film of Ti2AlC(0001) on RbTmS2(0001)
functional: ML-r2SCAN+rVV10
remark: this method failed a lab check
W_sep: 0.3 J/m²

SrCa7Mg4O12 in P3m1
functional: ML-HSE06
electronic part of the relative permittivity (ε_el): 3.3

Ba9Tl14Pt3Rh6 in P-3m1
functional: ML-r²SCAN
resistivity ρ at 300 K: 109 uOhm cm

Zn2Be6AsP3N12 in P-1
functional: ML-r²SCAN
average electron effective mass: 1.0 m_e

MgAl2Se4 in Pnma, (100) surface
functional: ML-r2SCAN+rVV10
ionization potential (IP): 6.3 eV

R-3m CaGa2As2(20-25) on Fm-3m SrF2(111)
functional: ML-r2SCAN+rVV10
remark: this method failed a lab check
W_sep: 0.5 J/m²

1L SnSe2/Ga(010)
functional: ML-r2SCAN+rVV10
energy per unit area to separate the interface into unrelaxed slabs: 4.6 J/m²

Na5Pr4C4O16F in I-4, Nd on Pr's site, in the growth that favours it most
functional: ML-r2SCAN with HSE06 band edges
remark: further charges may be stable
defect formation energy E^f for a mid-gap Fermi level: -0.1 eV

amorphous La41Hf32Al27 oxide
functional: ML-r2SCAN with HSE06's shift
remark: a learned potential made the glass; this method failed a lab check
estimated Tauc-plot optical bandgap: 5.6 eV

CaCrAs2O8 in P21/c
functional: ML-r2SCAN+U
formation energy from the elements: -2.0 eV/atom

Ag(001) on RhSi(001) (FeSi structure)
functional: ML-r2SCAN+rVV10
remark: this method failed a lab check
W_sep: 2.1 J/m²

rankinite (Ca3Si2O7), interstitial Li atom
functional: an ML model of the study of a defect (r2SCAN, against HSE06's band edges)
remark: further charges may be stable
ΔE_f of the defect at midgap under optimal growth conditions for its formation: -0.3 eV